A fitted model's guesses for materials that may not exist (not calculations):

crystal; space group; method; remark; result
CuTaF8; C2/m; ML-r2SCAN+rVV10; -; estimated Eg 1.72 eV
tetragonal Sn(100)/cubic NaBr(100) interface; -; ML-r2SCAN+rVV10 with HSE06 band edges; this method failed a lab check; Schottky barrier height for electrons 2.47 eV